1. AlAs₁₋ₓSbₓ (x = 0.25)–InP heterointerface on a (001) In₀.₅Ga₀.₅As substrate: ML-HSE06+SOC (remark: this method failed a lab check) electron barrier from the first layer into the second layer -0.43 eV
2. InₓAl₁₋ₓAs (x = 0.25)–AlₓGa₁₋ₓAs (x = 0.5625) heterointerface on a (001) GaAs substrate: ML-HSE06+SOC (remark: this method failed a lab check) hole barrier from the first layer into the second layer 0.00 eV
3. Sr3In4Ni5 [Cmcm]: ML-r2SCAN predicted band gap 0.00 eV
4. SrAu5Zn [I-4m2], (100) surface: ML-RPBE E_ads(N) from RPBE 1.62 eV
5. BaZrₓSn₁₋ₓO₃ (x = 0.75)–SrₓPb₁₋ₓHfO₃ (x = 0.5) heterointerface on a (001) La₀.₅Bi₀.₅Ga₀.₂₅Sc₀.₇₅O₃ substrate: an ML model of a dielectric-dependent hybrid+SOC (remark: this method failed a lab check) electron barrier from the first layer into the second layer -0.42 eV
6. Y₂CuAu₃ [No. 99]: ML-r2SCAN bulk modulus B0 102 GPa
7. 1L-WSSe (S side down) supported on Cu (100): ML-r2SCAN+rVV10 unrelaxed work of separation W_sep 0.96 J m⁻²
8. WZn₂ [No. 194]: ML-r2SCAN modulus of elasticity in shear 111 GPa
9. AlNi₂ [No. 38]: ML-r2SCAN direction-averaged coefficient of linear thermal expansion (CLTE) at room temperature 11.2 ppm/K
10. F-43m BAs(110) on Fd-3m C(110), fit 2: ML-r2SCAN+rVV10 with HSE06 band edges hole barrier from the film into the substrate 0.75 eV
11. amorphous Ga₁₃Ge₄₃Te₆S₃₈: ML-r2SCAN+D3 (remark: a learned potential made the glass) ΔE_form -0.21 eV per atom
12. Y₃ZrZn₃ [No. 44]: ML-r2SCAN plasma frequency ωp 2.44 eV